Values estimated by a neural network for known or invented materials:

## junction between ZnMgTe (Zn content 18.75%) and Zn0.3125Cd0.1875Mg0.5Te (substrate: CdTe(001))
ML-HSE06 + SOC results
remark: this method failed a lab check
conduction band offset (Zn0.3125Cd0.1875Mg0.5Te relative to Zn0.1875Mg0.8125Te): -0.25 eV

## junction between In0.5Al0.0625Ga0.4375As and CdS (substrate: InP(001))
ML-HSE06 + SOC results
remark: this method failed a lab check
conduction band offset (CdS relative to In0.5Al0.0625Ga0.4375As): -0.01 eV